Estimates for ideal, clean interfaces

| compound | functional | remark | separation work [J/m²] |
|---|---|---|---|
| Ni(111)/Ti2N(111) interface | ML-estimated r2SCAN+rVV10 | this method has passed no lab check, and failed one on pairs that react | 3.71 |